Estimates for ideal, clean interfaces

With estimated r²SCAN+rVV10, we obtain for the interface between Zn (0001) and SrO-terminated SrTiO3 (001) (cubic perovskite type) (remark: this method failed a lab check: a work of adhesion's change between two substrates) a work of separation of 0.7 J m⁻².

With estimated r²SCAN+rVV10, we obtain for the tetragonal CoPt (101)/hexagonal K3Bi (0001) interface (remark: this method failed a lab check: work of separation) a work of separation of 1.1 J m⁻².

Calculations on the hexagonal YCu5 (0001)/rhombohedral Bi3Se4 (0001) interface with estimated r²SCAN+rVV10 yield a work of separation of 2.1 J m⁻².

With estimated r²SCAN+rVV10, we obtain for the body-centered cubic Mo (100)/cubic Ti2C (100) interface a work of separation of 5.8 J m⁻².